At the ML-r2SCAN+U+rVV10 level, BaMnCl4 (I41/amd) shows a minimum lattice thermal conductivity of 0.39 W/(m K).
At the ML-r2SCAN meta-GGA level, tetragonal MnAu₆Te (P4/mmm) (remark: probably metallic, and in good metals electrons carry most of the heat) shows a minimum lattice thermal conductivity of 0.39 W/(m K).
According to ML-r2SCAN meta-GGA, orthorhombic Fe₅OsAl₂ (Immm) (remark: probably metallic, and in good metals electrons carry most of the heat) has a minimum lattice thermal conductivity of 1.2 W/(m K).
According to ML-r2SCAN meta-GGA, monoclinic RaZrV₂O₈ (C2/m) has a minimum lattice thermal conductivity of 0.77 W/(m K).
According to ML-r2SCAN meta-GGA, Al2GeO5 (P-1) has a minimum lattice thermal conductivity of 2.3 W/(m K).
At the ML-r2SCAN meta-GGA level, Pd5Si (Cm) (remark: probably metallic, and in good metals electrons carry most of the heat) shows a minimum lattice thermal conductivity of 0.80 W/(m K).
According to ML-r2SCAN meta-GGA, Ti3Fe4Mo8 (Fm-3m) (remark: probably metallic, and in good metals electrons carry most of the heat) has a minimum lattice thermal conductivity of 1.2 W/(m K).
According to ML-r2SCAN meta-GGA, tetragonal RhPt₆Al (P4/mmm) (remark: probably metallic, and in good metals electrons carry most of the heat) has a minimum lattice thermal conductivity of 0.79 W/(m K).